ML estimates for possibly hypothetical materials (not first-principles results)

an ML model of a dielectric-dependent hybrid+SOC run on KTaO3/Pb0.5Ba0.5HfO3 heterojunction, strained to La0.5Y0.5Sc0.5Lu0.5O3 (001) (remark: this method failed a lab check) finished: hole barrier from the first layer into the second = -0.57 eV
ML-r2SCAN+rVV10 with HSE06 band edges run on AlGa3N4(010) [wurtzite (11-20)] on top of Cu3VSe4(110) finished: valence offset (film less substrate) = -1.19 eV
ML-r2SCAN+rVV10 with HSE06 band edges run on C2/m NbTe2(20-1) on R3c BiFeO3(11-20) (remark: this method failed a lab check) finished: electron barrier = 1.13 eV
an ML model of the study of adsorption in HSE06+D4 (starting from r2SCAN's structures) run on PtCu2Co in P4/mmm, no. 123, (103) surface plane finished: adsorption energy of CO by HSE06+D4 = -1.82 eV